Rough figures, taken from calculations and perturbed at random

With approximate HSE06, we obtain for Al on Hf's site next to interstitial Li in monoclinic HfO2 in P21/c (remark: some electrons of Al_Hf–Li_i(-1) may be the host's own; some electrons of Li_i(-1) may be the host's own) a Fermi-level-dependent binding energy at the conduction band's bottom of 0.84 eV. With approximate HSE06, we obtain for a complex of a nitrogen atom occupying a sulfur site and a molybdenum vacancy in bulk 2H-MoS2 (remark: the host may rearrange around N_S–v_Mo(-2); N_S–v_Mo can rearrange into a lower defect) a complex binding energy for total charge -2 of 0.34 eV. Calculations on P on Si's site next to Ti on Si's site in 4H-SiC with approximate HSE06 yield a transition level above valence band (+1/0) of 1.83 eV. Calculations on a single In vacancy with substitutional Mg on the Zn site as its nearest neighbour in crystalline InGaZnO4, with Ga and Zn ordered in rows with approximate HSE06 (remark: Mg_Zn–v_In(-2) can rearrange into a lower defect; Mg_Zn–v_In can rearrange into a lower defect) yield a complex binding energy with E_F at mid-gap of -0.13 eV. Calculations on Ti(i) [+4] in La2O3 (hexagonal) with approximate HSE06 (remark: The lowest form's or the saddle's largest moves, in the smaller cell and then in HSE06, add up to over 0.8 Å, so HSE06's value is less sure) yield an energy barrier for diffusion (excluding formation) (within the (0 0 1) plane) of 0.84 eV. Calculations on silicon substituting for hafnium paired with a H_i interstitial in zircon-type HfSiO4 with approximate HSE06 (remark: some electrons of Si_Hf–H_i(-3) may be the host's own) yield a binding energy (positive if they attract) (Fermi level at the conduction band's bottom) of 0.02 eV. With approximate HSE06, we obtain for W on Hf's site next to a vacancy of O in HfZrO4 in Pc (an ordered alloy) a ε(+2/+1) − E_V of 3.39 eV. With approximate HSE06, we obtain for Mg on Al's site next to Mg on Al's site in alpha-Al2O3 a transition level above valence band (0/-1) of 0.75 eV.